{"compound": "orthorhombic CuNiAs", "space_group": "Pnma, No. 62", "method": "ML-r²SCAN", "incompressibility K [GPa]": 137}
{"compound": "orthorhombic PbZr2C4", "space_group": "Ibam, No. 72", "method": "ML-r²SCAN", "density of states at the Fermi level [per eV per atom]": 0.194}
{"compound": "monoclinic In3YAc2Se6", "space_group": "C2/m, No. 12", "method": "ML-r²SCAN+rVV10 shifted to the HSE06 gap", "direct absorption coefficient at 589 nm [per μm]": 0.4}
{"compound": "hexagonal Zn4HfGa", "space_group": "P6/mmm, No. 191", "method": "ML-r²SCAN", "stiffness matrix element C12 [GPa]": 76}